Surrogate-model predictions

When R32 Ni₃Se₂(01-12)/Ama2 Sr₂SnS₄(010) is calculated with estimated r²SCAN+rVV10 (remark: this method failed a lab check: work of separation), the work of separation is 0.77 J/m².
When Pm-3n Nb₃Te(100)/Fm-3m Th(100) is calculated with estimated r²SCAN+rVV10, the work of separation is 3.05 J/m².
When I-4 Ti3Ge(110) on Pm-3n Mo3Ga(100) is calculated with estimated r²SCAN+rVV10, the work of separation is 4.32 J/m².
When Pnma Sr₃SiO(100)/Pm-3m KMgH₃(110) is calculated with estimated r²SCAN+rVV10, the work of separation is 0.58 J/m².
When P2/c ScNbO₄(110)/F-43m CdSe(110) is calculated with estimated r²SCAN+rVV10, the work of separation is 0.46 J/m².
We ran estimated r²SCAN+rVV10 on Pm-3m LaMg(110) on P21/c La2Si2O7(011) (remark: this method failed a lab check: work of separation) and found that its work of separation is 1.48 J/m².
When Pm-3m LaCd(111)/Fm-3m Ca(110) is calculated with estimated r²SCAN+rVV10, the work of separation is 1.42 J/m².
When La(001) on TaN(10−10) (tungsten carbide structure) is calculated with estimated r²SCAN+rVV10 (remark: this method has passed no lab check, and failed one on pairs that react), the work of separation is 2.6 J/m².
When Pm-3m YPd₃(111)/R3m MoS₂(0001) is calculated with estimated r²SCAN+rVV10 (remark: this method failed a lab check: work of separation), the work of separation is 1.26 J/m².
When Fm-3m Ac(111)/Pnma TiSi(001) is calculated with estimated r²SCAN+rVV10, the work of separation is 2.12 J/m².
When P63/mmc Ti2AlN(10-10) on I41/amd ScPO4(110) is calculated with estimated r²SCAN+rVV10 (remark: this method failed a lab check: work of separation), the work of separation is 0.88 J/m².
When Al(111) on BaO-ended BaSnO3(001) (cubic perovskite structure) is calculated with estimated r²SCAN+rVV10 (remark: this method failed a lab check: a work of adhesion's change between two substrates), the work of separation is 1.07 J/m².
We ran estimated r²SCAN+rVV10 on P6/mmm MgB₂(10-11)/P6₃/mmc Zr₃Al₃C₅(0001) and found that its work of separation is 2.24 J/m².
We ran estimated r²SCAN+rVV10 on P6₃/mmc Hf₂S(0001)/I4/m CsAgO(110) (remark: this method failed a lab check: work of separation) and found that its work of separation is 2.26 J/m².
We ran estimated r²SCAN+rVV10 on P6₃/mmc Hf(0001)/P6₄22 TaSi₂(10-10) and found that its work of separation is 4.15 J/m².
When Im-3m Ir3Ge7(100) on Fm-3m BaS(100) is calculated with estimated r²SCAN+rVV10 (remark: this method failed a lab check: work of separation), the work of separation is 0.78 J/m².
We ran estimated r²SCAN+rVV10 on Pm-3m ScPd3(110) on C2/m Ti8Se3(20-1) and found that its work of separation is 4.29 J/m².
We ran estimated r²SCAN+rVV10 on Pm-3m ScPd3(100) on P-3m1 ZrTe2(0001) and found that its work of separation is 1.64 J/m².
When I-42d ZnSnSb₂(100)/Fd-3m Ge(100) is calculated with estimated r²SCAN+rVV10, the work of separation is 1.08 J/m².
We ran estimated r²SCAN+rVV10 on P6₃/mcm Ta₅N₆(10-10)/Pm-3m RuAl(100) and found that its work of separation is 4.73 J/m².
When Pnnm Zr₂Se(100)/P6₃/mmc Be(10-10) is calculated with estimated r²SCAN+rVV10, the work of separation is 2.15 J/m².
We ran estimated r²SCAN+rVV10 on P-3m1 Tm2O2S(0001) on P-31m Li2ZrF6(10-11) and found that its work of separation is 0.68 J/m².
We ran estimated r²SCAN+rVV10 on R-3m As(0001)/F-43m GaP(111)B (remark: this method failed a lab check: work of separation) and found that its work of separation is 0.6 J/m².
When Pm-3m Ti₃AlN(110)/Fm-3m Pb(100) is calculated with estimated r²SCAN+rVV10, the work of separation is 2.52 J/m².